Estimates for ideal, clean interfaces

monoclinic TaON (100)/rhombohedral NaScO<sub>2</sub> (10-14) interface by estimated r2SCAN+rVV10 → W<sub>sep</sub> 0.6 J/m²
B2 PrMg (111)/tetragonal BaTiO<sub>3</sub> (100) interface by estimated r2SCAN+rVV10 (remark: this method failed a lab check: work of separation) → W<sub>sep</sub> 2.4 J/m²
Fm-3m Cu(111) on Pm-3n V3Ge(111) by estimated r2SCAN+rVV10 → W<sub>sep</sub> 3.4 J/m²
tetragonal LaCuOSe (100)/rhombohedral RbTbS<sub>2</sub> (10-14) interface by estimated r2SCAN+rVV10 → W<sub>sep</sub> 1 J/m²
cubic TaN (100)/cubic LaPt<sub>2</sub> (110) interface by estimated r2SCAN+rVV10 → W<sub>sep</sub> 2.2 J/m²
Fm-3m Al(111) on Pnma Cd2GeAs4(001) by estimated r2SCAN+rVV10 (remark: this method failed a lab check: work of separation) → W<sub>sep</sub> 0.8 J/m²
orthorhombic ZrGe<sub>2</sub> (021)/cubic ZnAl<sub>2</sub>O<sub>4</sub> (110) interface by estimated r2SCAN+rVV10 (remark: this method failed a lab check: work of separation) → W<sub>sep</sub> 1.1 J/m²
R-3c LaCuO3(10-14) on P63/mmc Ti2GaC(0001) by estimated r2SCAN+rVV10 → W<sub>sep</sub> 7.6 J/m²
Im-3m Cs(100) on Fm-3m TiC(100) by estimated r2SCAN+rVV10 → W<sub>sep</sub> 0.5 J/m²
I4/m Ta4N5(100) on I41md NbAs(101) by estimated r2SCAN+rVV10 → W<sub>sep</sub> 2.3 J/m²
hcp Lu (0001)/cubic LaS (100) interface by estimated r2SCAN+rVV10 → W<sub>sep</sub> 1.6 J/m²
I4/mcm Mo5Si3(101) on P63/mmc Ru(10-11) by estimated r2SCAN+rVV10 → W<sub>sep</sub> 5.3 J/m²
L12 VIr<sub>3</sub> (110)/rhombohedral Sb<sub>2</sub>Te<sub>3</sub> (0001) interface by estimated r2SCAN+rVV10 (remark: this method failed a lab check: work of separation) → W<sub>sep</sub> 2.1 J/m²
rock-salt ErAs (100)/rutile IrO<sub>2</sub> (100) interface by estimated r2SCAN+rVV10 → W<sub>sep</sub> 2.5 J/m²
tetragonal CuAl<sub>2</sub> (110)/hexagonal AuSn (10-11) interface by estimated r2SCAN+rVV10 → W<sub>sep</sub> 1.9 J/m²
hexagonal TaB<sub>2</sub> (10-12)/hexagonal Mg (10-10) interface by estimated r2SCAN+rVV10 → W<sub>sep</sub> 2.3 J/m²
Pm-3m TaIr3(100) on C2/m TaAs2(20-1) by estimated r2SCAN+rVV10 → W<sub>sep</sub> 3.7 J/m²
Fm-3m NaF(100) on R-3m CuRhO2(10-11) by estimated r2SCAN+rVV10 → W<sub>sep</sub> 0.4 J/m²
rhombohedral AlF<sub>3</sub> (10-14)/orthorhombic Ag<sub>2</sub>GeO<sub>3</sub> (001) interface by estimated r2SCAN+rVV10 → W<sub>sep</sub> 1.5 J/m²
hexagonal Hf (0001)/tetragonal CuMnAs (100) interface by estimated r2SCAN+rVV10 → W<sub>sep</sub> 3.4 J/m²
fcc Al (100)/cubic ZrIr<sub>3</sub> (111) interface by estimated r2SCAN+rVV10 → W<sub>sep</sub> 4.5 J/m²
tetragonal NbPd<sub>3</sub> (001)/hexagonal LaCu<sub>2</sub> (0001) interface by estimated r2SCAN+rVV10 → W<sub>sep</sub> 3.4 J/m²
AlB2-type ThNi<sub>2</sub> (0001)/body-centered tetragonal In (001) interface by estimated r2SCAN+rVV10 → W<sub>sep</sub> 2.8 J/m²
cubic Ca (110)/fcc Pt (111) interface by estimated r2SCAN+rVV10 → W<sub>sep</sub> 3.6 J/m²